Within ML-r2SCAN with HSE06's shift, amorphous Fe52Ba24Zr24 oxide (remark: a learned potential made the glass; this method failed a lab check) is found to have a predicted Tauc gap of 4.36 eV.
Zn(0001) on MgAl2O4(001) (spinel structure) was studied in ML-r2SCAN+rVV10 with HSE06 band edges, where its electron Schottky barrier equals 3.15 eV.
HfTi2S3O3 (P-3m1) was studied in ML-r²SCAN, where its r2SCAN electronic dielectric constant equals 9.3.
Within ML-r²SCAN, N in Pd at 900 K is found to have a segregation free energy at grain boundaries (ΔF_seg) of -0.31 eV.
Within an ML model of a dielectric-dependent hybrid + SOC, a β-Al0.25In0.5Ga1.25O3/β-Al0.5In0.5GaO3 heterostructure grown on β-Al0.5In0.25Ga1.25O3(010) (remark: this method failed a lab check) is found to have a VBO (first layer relative to the second layer) of -0.06 eV.
melt-quenched amorphous Ba-Ge-O (cation ratio Ba:Ge = 81:19) was studied in ML-r2SCAN+rVV10 (remark: a learned potential made the glass), where its modulus of elasticity equals 40.9 GPa.
A neutral Sb vacancy in Ba6Sr6Sb3AsN4 (R3m) (Sb-rich) was studied in ML-r²SCAN, where its defect formation energy equals 3.70 eV.
LaPdGaAl2 (Imm2) was studied in ML-r²SCAN, where its modulus of rigidity equals 44.6 GPa.